Surrogate-model predictions

Within ML-estimated r2SCAN+rVV10, a film of FeCo (110) on tetragonal YSi2 (103) is found to have a work of interfacial separation of 3.23 J/m².
a film of Pd4Se (100) on SrO (100) was studied in ML-estimated r2SCAN+rVV10 (remark: this method failed a lab check: work of separation), where its work of interfacial separation equals 1.29 J/m².
Within ML-estimated r2SCAN+rVV10, a film of Y4C5 (010) on RuAl (111) is found to have a work of interfacial separation of 4.64 J/m².
Within ML-estimated r2SCAN+rVV10, a film of Cu (110) on Te (10-10) (remark: this method failed a lab check: work of separation) is found to have a work of interfacial separation of 1.79 J/m².
Within ML-estimated r2SCAN+rVV10, a film of Ta (110) on Cu2ZnGeSe4 (101) (remark: this method failed a lab check: work of separation) is found to have a work of interfacial separation of 3.21 J/m².
Within ML-estimated r2SCAN+rVV10, a film of SrNbO3 (010) on FePt (100) is found to have a work of interfacial separation of 3.67 J/m².
Na (110) on top of Ta-terminated TaN (0001) (tungsten carbide structure) was studied in ML-estimated r2SCAN+rVV10 (remark: this method has passed no lab check, and failed one on pairs that react), where its work of separation (WoS) equals 1.84 J/m².
Cmc21 MoP2(021) on Pm-3m TiTc(110) was studied in ML-estimated r2SCAN+rVV10, where its work of interfacial separation equals 3.78 J/m².
Within ML-estimated r2SCAN+rVV10, a film of CoB (001) on Pd4Se (100) is found to have a work of interfacial separation of 4.35 J/m².
Within ML-estimated r2SCAN+rVV10, a film of MoC (10-10) on SnSb2Te4 (0001) (remark: this method failed a lab check: work of separation) is found to have a work of interfacial separation of 0.59 J/m².
Fm-3m Ag(110) on P21/c Bi2O3(10-1) was studied in ML-estimated r2SCAN+rVV10 (remark: this method failed a lab check: work of separation), where its work of interfacial separation equals 0.6 J/m².
Within ML-estimated r2SCAN+rVV10, Fm-3m ScAs(100) on I4/mmm K2MgH4(001) (remark: this method failed a lab check: work of separation) is found to have a work of interfacial separation of 0.61 J/m².